Rough figures, taken from calculations and perturbed at random

Formula; Symmetry; System; Functional; Remark; Result
InGaZnO4; P2/m; Sn migration by the interstitial mechanism, ordered crystalline, charge +2; approximate r2SCAN; "r2SCAN's barrier changed by -0.48 eV from the smaller supercell to the larger, so it may not be converged in the cell's size; In r2SCAN a form with the displaced host atom further from the guest, or the host further rearranged, lies up to 0.3 eV below the lowest compact form"; migration barrier (along [0 1 0]) 1.47 eV
bulk 2H-MoS2; -; nearest-neighbour pair of the S vacancy and the Mo monovacancy; approximate HSE06; -; fixed-charge binding energy for v_Mo(-1) + v_S(-1) → v_Mo–v_S(-2) 2.18 eV
m-HfO2; -; Lu occupying one Hf site and Si occupying one Hf site side by side; approximate HSE06; -; fixed-charge binding energy (q = -1) 0.16 eV
LaAlO3; R-3c; 0 state of Si_int, rhombohedral; approximate r2SCAN; r2SCAN's barrier changed by -0.34 eV from the smaller supercell to the larger, so it may not be converged in the cell's size; energy barrier for diffusion (excluding formation) (in all three dimensions) 0.87 eV